Within ML-r2SCAN with HSE06's shift, amorphous As12Sb6S82 (remark: a learned potential made the glass; this method failed a lab check) is found to have a predicted Tauc bandgap E<sub>g</sub> of 2.10 eV.